| Formula | Space group | Case | Functional | Remark | Result |
|---|---|---|---|---|---|
| calcium(110) [Fm-3m]/zirconium dodecaboride (111) [Fm-3m] stack | - | - | ML-r2SCAN+rVV10 | this method failed a lab check | work of separation 3.53 J/m² |
| Sc8C4O | R-3m, No. 166 | oxygen diffusion via vacancies, path: the easiest | ML-r2SCAN on a learned potential's paths | - | activation barrier for hopping 3.32 eV |
| BiScN2 | Pna21, No. 33 | - | ML-HSE | - | estimated Eg 2.16 eV |
| pentaniobium trisilicide deposited on Ga2AsP(001) | - | - | ML-r2SCAN with HSE06 band edges | this method failed a lab check | Ec − EF at the interface 0.99 eV |
| KNi4P3O12 | Pnnm, No. 58 | - | ML-r²SCAN | - | estimated Eg 2.26 eV |
| amorphous As57Ge14Te29 | - | - | ML-r2SCAN+rVV10 | a learned potential made the glass | density ρ 5.11 g/cm³ |
| amorphous (Al2O3)0.85(Y2O3)0.15 | - | - | ML-r²SCAN | a learned potential made the glass | formation energy per atom (ΔEf) -3.22 eV per atom |
| IrY2Ge | P21/m, No. 11 | - | ML-r²SCAN | - | plasma frequency ωp 2.96 eV |
| calcium selenogallate (CaGa2Se4) | I422, No. 97 | at 300 kelvin | ML-r2SCAN+rVV10 | - | isotope-pure lattice thermal conductivity (LTC) 2.14 W m-1 K-1 |
| WBaNF5 | Cm, No. 8 | - | ML-HSE | - | static εr 8.5 |
| AlScTeO6 | P42nm, No. 102 | - | ML-r2SCAN+rVV10 | - | hole effective mass mh* 1.67 m_0 |
| WLaCd2O6 | P31, No. 144 | - | ML-HSE | - | ε∞ 4.84 |